Neural-network predictions.

We ran ML-r2SCAN with HSE06 band edges on O$_\text{As}$ in Ga$_{4}$ZnAs$_{4}$S (#160) (in the growth environment that most promotes this defect) (remark: further charges may be stable) and found that its formation energy with Fermi level in mid gap is 1.96 eV.